Estimates for ideal, clean interfaces

estimated r2SCAN+rVV10 gives a film of hexagonal MnSb(101̄1) on cubic ScPd₃(100) a work of separation of 2.81 J m⁻².
estimated r2SCAN+rVV10 predicts that a film of hexagonal Co(101̄1) on rhombohedral Sb(011̄5) has a work of separation of 2.09 J m⁻².
estimated r2SCAN+rVV10 predicts that a film of cubic MgCu₂(110) on monoclinic MoTe₂(001) has a work of separation of 1.25 J m⁻².
estimated r2SCAN+rVV10 predicts that a film of orthorhombic Pt₂Ge₃(100) on rhombohedral HgIn(101̄4) has a work of separation of 2.09 J m⁻².
estimated r2SCAN+rVV10 predicts that a film of cubic Pd₃Sn(111) on trigonal SiO₂(101̄0) (remark: this method failed a lab check: work of separation) has a work of separation of 1.83 J m⁻².
estimated r2SCAN+rVV10 predicts that a film of tetragonal CrO₂(100) on hexagonal WN(0001) has a work of separation of 3.27 J m⁻².
estimated r2SCAN+rVV10 predicts that I41/amd YSi2(001) on Fm-3m Li2O(111) (remark: this method failed a lab check: work of separation) has a work of separation of 0.73 J m⁻².
estimated r2SCAN+rVV10 predicts that a film of cubic Au(111) on hexagonal K₃As(101̄0) (remark: this method failed a lab check: work of separation) has a work of separation of 0.76 J m⁻².
estimated r2SCAN+rVV10 gives a film of cubic Co₂MnSn(110) on hexagonal Zr₅Al₃C(101̄1) a work of separation of 3.31 J m⁻².
estimated r2SCAN+rVV10 predicts that a film of cubic Cu₁₅Si₄(110) on tetragonal Ni₂B(101) has a work of separation of 3.84 J m⁻².
estimated r2SCAN+rVV10 gives a film of tetragonal Dy₂O₂Te(103) on hexagonal PrBr₃(101̄1) a work of separation of 0.55 J m⁻².
estimated r2SCAN+rVV10 predicts that a film of orthorhombic Fe₃Al₂Si₄(010) on tetragonal Mo₅Si₃(101) has a work of separation of 3.76 J m⁻².
estimated r2SCAN+rVV10 predicts that a film of tetragonal CuGaS₂(101) on trigonal SnS₂(0001) has a work of separation of 0.3 J m⁻².
estimated r2SCAN+rVV10 predicts that a film of trigonal ZrTe₂(0001) on orthorhombic Ti₂Se(010) has a work of separation of 1.22 J m⁻².
estimated r2SCAN+rVV10 gives a film of tetragonal MoB(001) on tetragonal BaO₂(110) (remark: this method failed a lab check: work of separation) a work of separation of 0.88 J m⁻².
estimated r2SCAN+rVV10 gives C2/m Ni3Sn4(100) on Fm-3m LiCl(100) (remark: this method failed a lab check: work of separation) a work of separation of 0.61 J m⁻².
estimated r2SCAN+rVV10 gives a film of tetragonal CuAlTe₂(001) on cubic AlSb(100) a work of separation of 1.89 J m⁻².
estimated r2SCAN+rVV10 gives P6/mmm YCo5(10-10) on P6/mmm TiB2(10-11) a work of separation of 4.17 J m⁻².
estimated r2SCAN+rVV10 predicts that Ca(001) on B-ended NbB2(0001) (aluminium diboride structure) (remark: this method has passed no lab check, and failed one on pairs that react) has a work of separation of 3.08 J m⁻².
estimated r2SCAN+rVV10 gives a film of cubic Co(100) on tetragonal Ta₅Si₃(211) a work of separation of 4.67 J m⁻².
estimated r2SCAN+rVV10 gives P63/mcm Ti5Si3(10-10) on Fm-3m Ar(100) (remark: this method failed a lab check: work of separation) a work of separation of 0.24 J m⁻².
estimated r2SCAN+rVV10 gives a film of cubic RuAl(100) on monoclinic Co₂Al₉(101) a work of separation of 5.95 J m⁻².
estimated r2SCAN+rVV10 gives Ta-ended ε-TaN-structured TaN(0001) with a CoAl(110) overlayer (remark: this method has passed no lab check, and failed one on pairs that react) a work of separation of 5.27 J m⁻².
estimated r2SCAN+rVV10 gives a film of cubic Ir₃Ge₇(100) on tetragonal In(101) a work of separation of 1.58 J m⁻².
estimated r2SCAN+rVV10 predicts that a film of orthorhombic Cu₃Al(100) on cubic ZrB₁₂(111) has a work of separation of 4.13 J m⁻².
estimated r2SCAN+rVV10 predicts that a film of orthorhombic FeB(110) on cubic Pt(100) has a work of separation of 4.44 J m⁻².
estimated r2SCAN+rVV10 gives a film of cubic SrCl₂(111) on cubic AlSb(111)A a work of separation of 0.3 J m⁻².
estimated r2SCAN+rVV10 predicts that R32 Ni3S2(01-12) on R-3m CsICl2(01-12) (remark: this method failed a lab check: work of separation) has a work of separation of 1.48 J m⁻².
estimated r2SCAN+rVV10 predicts that a film of cubic Li₃Sb(111) on rhombohedral InBO₃(101̄4) has a work of separation of 1.33 J m⁻².
estimated r2SCAN+rVV10 predicts that a film of hexagonal AuSn(101̄1) on cubic FeSi(100) (remark: this method failed a lab check: work of separation) has a work of separation of 2.46 J m⁻².
estimated r2SCAN+rVV10 gives La(111) on Ni2Si(100) (Co2Si structure) (remark: this method has passed no lab check, and failed one on pairs that react) a work of separation of 3.19 J m⁻².
estimated r2SCAN+rVV10 predicts that AlN(101̄0) with a Pd(111) overlayer (remark: this method failed its lab check) has a work of separation of 2.7 J m⁻².